Surrogate-model predictions for materials that may not exist.

[ML-r2SCAN] largely disordered CaTi/a-HfO2, interfacial oxygen 7 nm⁻² (remark: a learned potential made the glass): unrelaxed work of separation = 3.36 J m-2
[ML-r2SCAN] largely disordered Ta3Be/a-Al2O3 (remark: a learned potential made the glass): unrelaxed work of separation = 3.63 J m-2
[ML-r2SCAN] BaZr/a-SiO2 (remark: a learned potential made the glass): unrelaxed work of separation = 2.57 J m-2
[ML-r2SCAN] largely disordered NiY/a-ZrO2 (remark: a learned potential made the glass): unrelaxed work of separation = 4.44 J m-2
[ML-r2SCAN] crystalline RePt on amorphous HfO2 with 4.5 O/nm² between them (remark: a learned potential made the glass): unrelaxed work of separation = 2.28 J m-2
[ML-r2SCAN] crystalline Pt3Ru/a-ZrO2, interfacial oxygen 2 nm⁻² (remark: a learned potential made the glass): unrelaxed work of separation = 1.93 J m-2
[ML-r2SCAN] Mg3Hf on amorphous SiO2 (remark: a learned potential made the glass): unrelaxed work of separation = 1.19 J m-2
[ML-r2SCAN] Al3Si/a-Al2O3, interfacial oxygen 7 nm⁻² (remark: a learned potential made the glass): unrelaxed work of separation = 3.02 J m-2